a-Si-Ta-O-N (cation ratio Si:Ta = 55:45, N/(N+O) = 0.41); ML-r2SCAN+rVV10 (remark: a learned potential made the glass); mean bond length ⟨d⟩: 1.864 Å
Zn2Si2SbAs3 (C2, No. 5), aluminum substitutional on silicon (Al_Si), in the growth that favours it most; ML-r2SCAN with HSE06 band edges (remark: further charges may be stable); defect formation energy at the valence band maximum (q = -1): 0.63 eV
ZrPd6In (P4/mmm, No. 123); ML-r2SCAN; 12 component of the elastic stiffness tensor in Voigt notation: 139 GPa
In2SbP (P-4m2), at 300 K; ML-r2SCAN+rVV10; median phonon group velocity (heat-carrying modes): 2.00 km s⁻¹
IrSbF4 (Pna2_1, No. 33); ML-r2SCAN+U; average volume per atom: 15.5 Å^3/atom
CdSc2TiO6 (R3, No. 146), at 300 K; ML-r2SCAN; c-axis phonon thermal conductivity k_ph: 5.5 W/(m·K)
cubic Laves phase CeNi2; ML-r2SCAN; reflectivity for light of wavelength 450 nm: 59.9 %
RbNaUS3 (Cmcm); ML-r2SCAN+rVV10; VB1–VB2 splitting in the spin channel of the VBM: 0.002 eV
H3YbSi2O7 (Aea2); ML-r2SCAN; predicted minimum vertical gap between the valence and conduction bands: 0.95 eV
Mg8In3Cu5Ag4Rh10 (R-3m, No. 166); ML-r2SCAN; cohesion energy: 3.84 eV atom⁻¹
AgMgInTe3 (Cm); ML-r2SCAN+rVV10 and r2SCAN; largest squared thickness coupling factor: 0.34 %
Fm-3m LaS(100) on P6/mmm VB2(10-11); ML-r2SCAN+rVV10; interfacial contact potential: -2.67 eV
GaGe4Te3Ir3Os (Cmcm, No. 63); ML-HSE06; predicted band gap with SOC: 0.56 eV
Cs2Rb6Ca6H5F15 (P-3m1); ML-r2SCAN; electron effective mass along c: 1.52 m0
Pd2Si(11-21)/Cu(111), fit 3; ML-r2SCAN+rVV10; interfacial contact potential: 0.09 eV
CeSiBO5 (P3_1, No. 144); ML-r2SCAN+U and HSE06; highest LO frequency of the IR-active modes: 1203 1/cm